According to ML-r²SCAN, Zr6TaZnFeNi (space group Pm) has a σ_abs/V for a small spherical nanoparticle in water at λ = 400–700 nm of 13.5 μm²/μm³.